Machine-learning estimates, not calculations

According to estimated hybrid DFT (HSE06), phosphorus at the gallium position next to bromine at the nitrogen position (P_Ga–Br_N) in GaN (remark: shallow levels aren't counted) has a transition level (4+/2+) below Ec of 1.67 eV.

At the surrogate hybrid DFT (HSE06) level, Hf on Al's site next to W on Al's site in α-Al2O3 (R-3c) (remark: shallow levels aren't counted) shows a triple donor level (3+/2+) below Ec of 5.27 eV.

At the surrogate hybrid DFT (HSE06) level, K on Si's site next to a vacancy of Si in β-Si3N4 (P63/m) (remark: shallow levels aren't counted) shows a transition level (6-/7-) below Ec of 1.43 eV.

According to ML-hybrid DFT (HSE06), phosphorus at the nitrogen position next to magnesium at the boron position (P_N–Mg_B) in h-BN (remark: shallow levels aren't counted) has an acceptor level (0/-) below Ec of 2.41 eV.

At the ML-predicted hybrid DFT (HSE06) level, zinc at the titanium position next to silicon at the oxygen position (Zn_Ti–Si_O) in anatase TiO2 (remark: shallow levels aren't counted) shows a transition level (0/2-) below Ec of 0.33 eV.

At the ML-hybrid DFT (HSE06) level, arsenic at the oxygen position next to aluminum at the silicon position (As_O–Al_Si) in sinoite (Si2N2O) (remark: shallow levels aren't counted) shows an acceptor level (0/-) below Ec of 4.31 eV.

According to estimated hybrid DFT (HSE06), iron at the zirconium position next to fluorine at the oxygen position (Fe_Zr–F_O) in monoclinic ZrO2 (remark: shallow levels aren't counted) has a double donor level (2+/+) below Ec of 4.57 eV.

According to surrogate hybrid DFT (HSE06), P on O's site next to interstitial Cl in cubic Sc2O3 (Ia-3) (remark: shallow levels aren't counted) has an acceptor level (0/-) below Ec of 1.79 eV.

According to estimated hybrid DFT (HSE06), hydrogen at an interstitial site next to copper at an interstitial site (H_i–Cu_i) in monoclinic HfO2 (remark: shallow levels aren't counted) has a transition level (2+/0) below Ec of 2.05 eV.

According to ML-predicted hybrid DFT (HSE06), a gallium-site vacancy next to selenium at the arsenic position (V_Ga–Se_As) in GaAs (remark: shallow levels aren't counted) has a double acceptor level (-/2-) below Ec of 0.9 eV.

At the ML-estimated hybrid DFT (HSE06) level, Y on Si's site next to interstitial H in α-quartz SiO2 (P3221) (remark: shallow levels aren't counted) shows a donor level (+/0) below Ec of 6.77 eV.

According to estimated hybrid DFT (HSE06), hydrogen at an interstitial site next to chromium at an interstitial site (H_i–Cr_i) in ceria (CeO2) (remark: shallow levels aren't counted) has an acceptor level (0/-) below Ec of 0.01 eV.

According to estimated hybrid DFT (HSE06), nitrogen at an interstitial site next to potassium at an interstitial site (N_i–K_i) in 4H-SiC (remark: shallow levels aren't counted) has a double donor level (2+/+) below Ec of 2.67 eV.

According to surrogate hybrid DFT (HSE06), chlorine at an interstitial site next to magnesium at the gallium position (Cl_i–Mg_Ga) in GaSb (remark: shallow levels aren't counted) has a transition level (0/2-) below Ec of 0.14 eV.

According to ML-estimated hybrid DFT (HSE06), interstitial gallium next to molybdenum at the gallium position (Ga_i–Mo_Ga) in beta-Ga2O3 (C2/m, No. 12) (remark: shallow levels aren't counted) has a double donor level (2+/+) below Ec of 0.54 eV.

At the surrogate hybrid DFT (HSE06) level, Al on Mg's site next to As on O's site in MgO (Fm-3m) (remark: shallow levels aren't counted) shows a triple donor level (3+/2+) below Ec of 5.75 eV.

At the ML-hybrid DFT (HSE06) level, Cl on O's site next to Hf on Y's site in cubic Y2O3 (Ia-3) (remark: shallow levels aren't counted) shows a double donor level (2+/+) below Ec of 1.12 eV.

According to ML-hybrid DFT (HSE06), yttrium at the germanium position next to sulfur at the oxygen position (Y_Ge–S_O) in rutile GeO2 (remark: shallow levels aren't counted) has a transition level (3+/+) below Ec of 2.66 eV.

At the ML-estimated hybrid DFT (HSE06) level, As on N's site next to Ba on Al's site in wurtzite AlN (P63mc) (remark: shallow levels aren't counted) shows a triple donor level (3+/2+) below Ec of 4.58 eV.

At the estimated hybrid DFT (HSE06) level, fluorine at an interstitial site next to gallium at the oxygen position (F_i–Ga_O) in cubic In2O3 (remark: shallow levels aren't counted) shows a triple donor level (3+/2+) below Ec of 1.54 eV.

According to estimated hybrid DFT (HSE06), chlorine at an interstitial site next to substitutional palladium (Cl_i–Pd_Si) in Si (remark: shallow levels aren't counted) has an acceptor level (0/-) below Ec of 0.16 eV.